Estimates, from a fitted model

For each compound: ML-estimated band gap energy [eV]; ML-estimated formation enthalpy [eV per atom]; ML-estimated bulk modulus K [gigapascals]
Na2GeWO6, 3.65 -2.2 90
Sr6Hg3S16, 2.37 -1.3 43
YCsCd0.9Zn0.1Se3, 2.50 -1.6 25
Mn0.93SeSn0.07, 2.46 -0.78 49
LuGaO3, 4.55 -3.1 190
Ba1.464Sr0.3H2.529Br, 3.12 -1.2 30
ScNa0.5Tl0.5Te2, 0.82 -1.2 34
YCs0.04Cu2.96Se3, 0.97 -0.9 61
KAg2Rh0.1Te0.9S6, 1.92 -0.33 23
BeNb3ZnAg9S14, 2.09 -0.59 42
YB0.85N0.15O3, 4.49 -3.3 140
NaHo2Br7, 5.04 -2.1 17
P-1 K6Mo10O33, 3.48 -2.1 28
AlBi25O39, 3.07 -1.3 63
La2Te7Ge2, 0.40 -0.9 32
Ba0.42Fe6.58S8, 0.58 -0.68 47
Mn2B2Te5, 1.08 -0.22 35
R-3m SmTe2Ag, 1.11 -1.1 45
I-4 Cu2ZnSnS3.2Se0.8, 1.41 -0.57 69
NaLaNd2HgSe6, 1.80 -1.7 50
CuGa0.08In0.92S2, 1.53 -0.63 68
Cd0.98Zn0.02Te, 1.51 -0.51 41
Ba6S4.94Se0.06Cl2, 3.62 -2.5 40
P21/c CeCs2P2S7, 2.45 -1.3 20